Estimated by a model fitted to DFT

When Ta hopping between interstitial positions in BeO (beryllia) (space group #186) (wurtzite, 5+ charge state) is calculated with estimated HSE06, the migration barrier is 3.55 eV.
When Pd hopping between interstitial positions in La2O3 (lanthanum(III) oxide) (space group #164) (hexagonal, 1+ charge state) is calculated with ML-r2SCAN, the migration barrier is 0.84 eV.
When diffusion of Ni-site Sc via Ni vacancies in NiSi2 (nickel disilicide) (space group #225) (fluorite-type) is calculated with ML-estimated r2SCAN, the migration barrier is 3.23 eV.
When diffusion of O-site S via O vacancies in GeO2 (germanium oxide) (space group #136) (rutile, neutral charge state) is calculated with ML-predicted HSE06, the migration barrier is 3.92 eV.
When Al migration by the interstitial mechanism in ZnS (space group F-43m) (zinc-blende, charge +3) is calculated with ML-predicted r2SCAN, the migration barrier is 1.49 eV.
We ran ML-HSE06 on Cr migration by the interstitial mechanism in SiC (space group P63mc) (4H, charge +3) and found that its migration barrier is 2.92 eV.
We ran surrogate r2SCAN on Nb hopping between interstitial positions in ZnO (zinc(II) oxide) (space group #186) (wurtzite, 2+ charge state) and found that its migration barrier is 1.02 eV.
We ran ML-r2SCAN on Sb migration by the interstitial mechanism in YOF (space group R-3m) (rhombohedral, charge +5) and found that its migration barrier is 2.99 eV.